Estimates for ideal, clean interfaces

Pm-3m ZrRh3(100) on P4/nmm Ta2Se(001) | ML-estimated r2SCAN+rVV10 | work of interfacial separation 1.67 J m-2